ML estimates for materials that may not exist (not calculations)

[ML-r²SCAN] hexagonal Al5InCaBa4 (space group No. 187): minimum plasma frequency = 2.09 eV